Machine-learning estimates, not calculations

We ran ML-estimated HSE on a pair made of Se on the As site and F on the As site (Se$_{As}$–F$_{As}$) in zinc-blende GaAs (F$\bar{4}$3m) and found that its binding energy (positive if they attract) (F_As(0) + Se_As(+1) → F_As–Se_As(+1)) is 0.48 eV.
When As on Ga's site next to Ge on Ga's site in beta-Ga2O3 (C2/m) is calculated with estimated HSE (remark: shallow levels aren't counted), the transition level above valence band (+3/+1) is 2.54 eV.